Estimates from a network trained on simulations

formula, symmetry, case, method, remark, energy of defect formation with the Fermi level at the gap centre [eV]
cubic CeO2, Fm-3m, "Y at the Ce position (Y_Ce), growth conditions most conducive to defect formation", ML-r2SCAN with HSE06 band edges, further charges may be stable, 0.52
Bi2S3, R-3m, "Sn on Bi's site, in the growth that favours it most", ML-r2SCAN+rVV10 with HSE06 band edges, further charges may be stable, 0.14
KSbB2O6, Pmn21, "Ce on Sb's site, in the growth that favours it most", ML-r2SCAN with HSE06 band edges, further charges may be stable, 1.71
orthorhombic Ca2MoO4, Pbam, "F at the O position (F_O), growth conditions most conducive to defect formation", ML-r2SCAN with HSE06 band edges, further charges may be stable, 0.53